Si–Zr–O–N glass (29.7 at.% Si, 4.8 at.% Zr, 58.3 at.% O and 7.2 at.% N) was studied in ML-r2SCAN+rVV10 (remark: a learned potential made the glass), where its density equals 2.7 g/cm³.
Within ML-r2SCAN+rVV10, amorphous B56Al20Na13Ca11 oxide (remark: a learned potential made the glass) is found to have a density of 2.3 g/cm³.
Within ML-r2SCAN+rVV10, Ta–Zn–O glass (25.6 at.% Ta, 5.2 at.% Zn and 69.2 at.% O) (remark: a learned potential made the glass) is found to have a density of 7.5 g/cm³.
Zr–Hf–O–N glass (28.3 at.% Zr, 6.2 at.% Hf, 58.3 at.% O and 7.2 at.% N) was studied in ML-r2SCAN+rVV10 (remark: a learned potential made the glass), where its density equals 6.3 g/cm³.
GeAsTeSe glass (atomic ratio Ge:As:Te:Se = 25:9:45:21) was studied in ML-r2SCAN+rVV10 (remark: a learned potential made the glass), where its density equals 5.0 g/cm³.
Within ML-r²SCAN, amorphous Fe49Co26B16Ta9 (remark: a learned potential made the glass) is found to have a density of 9.1 g/cm³.
Within ML-r2SCAN+rVV10, Ti–Pb–Si–O glass (29.4 at.% Ti, 3.8 at.% Pb, 1.4 at.% Si and 65.4 at.% O) (remark: a learned potential made the glass) is found to have a density of 4.5 g/cm³.
Within ML-r²SCAN, MnYB glass (atomic ratio Mn:Y:B = 61:13:26) (remark: a learned potential made the glass) is found to have a density of 5.5 g/cm³.
amorphous Y66Co34 oxide was studied in ML-r2SCAN+rVV10 (remark: a learned potential made the glass), where its density equals 5.3 g/cm³.
Within ML-r2SCAN+rVV10, AgTeSeS glass (atomic ratio Ag:Te:Se:S = 26:13:47:14) (remark: a learned potential made the glass) is found to have a density of 5.7 g/cm³.
amorphous Nb84C6Na7Al3 was studied in ML-r²SCAN (remark: a learned potential made the glass), where its density equals 7.4 g/cm³.
Si–Zr–Al–B–O–N glass (24.2 at.% Si, 7.5 at.% Zr, 6.3 at.% Al, 1.6 at.% B, 30.2 at.% O and 30.2 at.% N) was studied in ML-r2SCAN+rVV10 (remark: a learned potential made the glass), where its density equals 3.4 g/cm³.